Calculated results with some random noise added

approximate HSE06 run on HfO2 in Pca21, migration of interstitial Si, polar orthorhombic, charge +4 finished: migration barrier (along [0 0 1]) = 1.48 eV
approximate HSE06 run on α-Al2O3, oxygen vacancy paired with the oxygen vacancy finished: ε(+2/+1) referenced to the valence band edge = 4.55 eV
approximate HSE06 run on α-quartz SiO2, single Sn atom replacing Si paired with a single F atom replacing O at nearest-neighbour distance (remark: the host may rearrange around F_O–Sn_Si(-1)) finished: ε(0/-1) − E_V = 4.53 eV
approximate HSE06 run on Hf0.5Zr0.5O2 in hafnia's polar orthorhombic form, with Hf and Zr in alternate (001) planes, nearest-neighbor pair of Ta in place of one Hf atom and a La_Hf substitution (remark: some electrons of La_Hf–Ta_Hf(-4) may be the host's own; some electrons of Ta_Hf(-3) may be the host's own) finished: pair binding energy at total charge -4 = -0.35 eV
approximate HSE06 run on 4H-SiC, Ge on Si's site next to a vacancy of Si (remark: Ge_Si–v_Si can rearrange into a lower defect) finished: transition level above valence band (-1/-2) = 2.28 eV
approximate HSE06 run on In2O3 in Ia-3, interstitially diffusing Au [+3], bixbyite finished: migration energy (in all three dimensions) = 1.74 eV
approximate HSE06 run on monoclinic ZrO2, O vacancy adjacent to a single N atom replacing O (remark: N_O–v_O(+6) may not be converged) finished: transition level below conduction band (+6/+4) = 3.86 eV
approximate HSE06 run on c-Si, one S atom in place of a host Si atom as a nearest neighbour of the Al_Si substitutional defect finished: binding energy (positive if they attract) (Al_Si(-1) + S_Si(+1) → Al_Si–S_Si(0)) = 1.65 eV
approximate HSE06 run on wurtzite AlN in P63mc, nearest-neighbour pair of S on the N sublattice and Zn substituting for Al finished: binding energy (positive if they attract) (Fermi level at the conduction band's bottom) = 0.45 eV
approximate HSE06 run on zinc-blende SiGe, C_Si-C_Si pair, an ordered alloy (remark: C_Si–C_Si can rearrange into a lower defect; C_Si(0) can rearrange into a lower defect) finished: charge-neutral pair binding energy = -0.25 eV